Provenance: each value below was estimated by a machine-learned model emulating the named method, and none was calculated or measured. Some random noise has been added.

Here the interface segregation energy (referenced to the dopant inside the semiconductor, negative if the best interface site attracts it) for Sb occupying one Si site at an interface site in the amorphous Al0.9Mg0.1O1.45/SiGe(001) stack (remark: an idealized interface; a learned potential made the glass) is given by estimated r2SCAN as about -0.87 eV.
Estimated r2SCAN bulk-to-interface transfer energy (dopant energy at the best interface site minus that in the semiconductor) for an extra Ti atom between lattice sites at the Si(111) face beneath a layer of TiAl3 (D022) (remark: an idealized interface): -2.1 eV.
As for Ni substituting for Ge in the first coordination shell of a single Nb atom replacing Ge in Ge (remark: all defects neutral), the defect-pair binding energy with estimated HSE06 comes out at 2.0 eV.
For a single Cl atom replacing S adjacent to substitutional Fe on the Mo site in monolayer MoS2, we find the estimated HSE06 pairing energy (isolated neutral defects minus neutral pair, positive if bound) to be 2.0 eV.
For Zn at an interstitial site and a single Sb atom replacing O on neighbouring sites in wurtzite ZnO, we find the estimated HSE06 neutral-pair binding energy (positive when the pair is more stable than its separate neutral parts) to be about 1.8 eV.
The estimated HSE06 pair binding strength (energy by which the neutral pair lies below its separate neutral constituents) for the nearest-neighbour configuration of As at a site normally held by N and Pt substituting for N in orthorhombic Si2N2O is 0.6 eV.
